Machine-learning estimates, not calculations

| compound | theory | remark | work of separation [J/m²] |
|---|---|---|---|
| I4/mmm WSi2(001) on Ibam SiSe2(010) | ML-r2SCAN+rVV10 | this method failed a lab check: work of separation | 0.48 |
| Ca(111) on MoN(0001) (δ-MoN structure) | ML-r2SCAN+rVV10 | this method has passed no lab check, and failed one on pairs that react | 3.47 |
| P4_2/mnm RuO2(110)/P4/nmm NdSF(001) interface | ML-r2SCAN+rVV10 | this method failed a lab check: work of separation | 1.18 |
| Pnma TiB(210)/P6_3mc BeO(11-20) interface | ML-r2SCAN+rVV10 | this method failed a lab check: work of separation | 1.79 |